These calculated values have been blurred a little, so none is exact

Calculations on Ag(i) carrying total charge +2 in rhombohedral LaAlO3 (unpaired electrons: 1) with approximate r2SCAN yield a migration barrier (in all three dimensions) of 2.16 eV.
With approximate HSE06, we obtain for mobile interstitial Ag in charge state 0 in fluorite CaF2 (unpaired electrons: 1) an energy barrier for diffusion (excluding formation) (in all three dimensions) of 0.77 eV.
With approximate r2SCAN, we obtain for the Sc_Zn-V_Zn pair with charge -1 in zinc-blende ZnSe a rate-limiting migration barrier (in all three dimensions) of 1.34 eV.
Calculations on Sc hopping via vacancies in ZnO in P63mc (wurtzite, on Zn's site, paired with a vacancy of Zn, charge -1) with approximate r2SCAN yield a long-range migration barrier (within the (0 0 1) plane) of 1.42 eV.
With approximate HSE06 hybrid DFT, we obtain for vanadium hopping between interstitial positions in diamond-cubic germanium in Fd$\bar{3}$m (+1 charge state, unpaired electrons: 4) an energy barrier for three-dimensional migration of 0.16 eV.
With approximate r2SCAN, we obtain for migration of interstitial Zr in BeO in P63mc (wurtzite, charge +4) (remark: In r2SCAN a form with the displaced host atom further from the guest, or the host further rearranged, lies up to 0.1 eV below the lowest compact form) a migration enthalpy (in all three dimensions) of 2.03 eV.
With approximate HSE06, we obtain for the F_O–V_O complex carrying total charge +1 in litharge-type SnO a migration barrier (within the (0 0 1) plane) of 1.15 eV.
Calculations on Pd on interstitial sites [0] in ZrO2 (monoclinic) with approximate HSE06 yield a kinetic barrier to long-range diffusion (within the (1 0 0) plane) of 2.58 eV.
Calculations on Mo on W moving with a neighbouring V_W in W in Im-3m (bcc) with approximate r2SCAN yield a hopping barrier for long-range diffusion (in all three dimensions) of 1.83 eV.
Calculations on Mo_Ti bound to a nearest-neighbour Ti vacancy in rock-salt TiN with approximate r2SCAN (remark: The test that the top is a first-order saddle didn't settle) yield a hopping barrier for long-range diffusion (in all three dimensions) of 4.26 eV.
Calculations on Hf_i(+4) in Y2O3 in Ia-3 (bixbyite) with approximate r2SCAN (remark: r2SCAN's barrier changed by -0.49 eV from the smaller supercell to the larger, so it may not be converged in the cell's size; In r2SCAN a form with the displaced host atom further from the guest, or the host further rearranged, lies up to 0.4 eV below the lowest compact form) yield a long-range migration barrier (in all three dimensions) of 1.56 eV.
With approximate r2SCAN, we obtain for interstitial Ru atoms [+4] in TiO2 in I41/amd (anatase, unpaired electrons: 2) a hopping barrier for long-range diffusion (in all three dimensions) of 0.92 eV.
Calculations on Mo(i)^+3 in α-Al2O3 (unpaired electrons: 3) with approximate r2SCAN (remark: 1 of the search's elastic bands or relaxations gave no result, which could hide a lower path) yield a migration enthalpy (along [0 0 1]) of 3.8 eV.
Calculations on N migration by the vacancy mechanism in HfO2 in Pca21 (polar orthorhombic, on O's site, paired with a vacancy of O, charge -1) with approximate r2SCAN (remark: The program warned of excitonic_instability at the lowest form or on the highest hop, so an electronic state may not be the lowest; At the highest saddle the closed shell isn't the lowest electronic state; If the spin changes on the way, to 2 unpaired electrons, the barrier in HSE06 could be as low as 3.03 eV) yield an energy barrier for diffusion (excluding formation) (along [0 0 1]) of 2.76 eV.
With approximate r2SCAN, we obtain for the +2 state of the interstitial Mg atom in hafnon, HfSiO4 an energy barrier for diffusion (excluding formation) (along [0 0 1]) of 0.05 eV.
Calculations on interstitial boron diffusion in SiC in P63mc (4H, charge +3) with approximate HSE06 yield a migration enthalpy (within the (0 0 1) plane) of 1.6 eV.
Calculations on Pt-site Al with an adjacent Pt vacancy in Pt (fcc) with approximate r2SCAN yield an energy barrier for diffusion (excluding formation) (in all three dimensions) of 1.07 eV.
With approximate HSE06, we obtain for mobile interstitial Ge carrying total charge +4 in SnO2 in P42/mnm (rutile) an energy barrier for diffusion (excluding formation) (along [0 0 1]) of 0.23 eV.
With approximate HSE06, we obtain for interstitially diffusing Ge carrying total charge +2 in zinc-blende ZnTe a long-range migration barrier (in all three dimensions) of 1.71 eV.
With approximate r2SCAN, we obtain for the +2 state of Be in interstitial configuration in SiGe, ordered as zinc blende (the real alloy is random) a diffusion barrier (in all three dimensions) of 0.27 eV.
Calculations on Be hopping via vacancies in InP in F-43m (zinc-blende, on In's site, paired with a vacancy of In, charge -4) with approximate HSE06 (remark: The guest and the vacancy have formal charges of one sign, so they may repel, and be kept together only by the definition) yield an energy barrier for diffusion (excluding formation) (in all three dimensions) of 2.87 eV.
Calculations on Au migration by the interstitial mechanism in Si2N2O in Cmc21 (orthorhombic, charge -1) with approximate r2SCAN yield a rate-limiting migration barrier (along [0 0 1]) of 0.62 eV.
With approximate HSE06, we obtain for Au interstitial in the -1 charge state in Si3N4 (β-phase) a long-range migration barrier (along [0 0 1]) of 0.11 eV.
With approximate r2SCAN, we obtain for the -1 state of P_As with a neighbouring V_As in GaAs in F-43m (zinc-blende) a kinetic barrier to long-range diffusion (in all three dimensions) of 2.25 eV.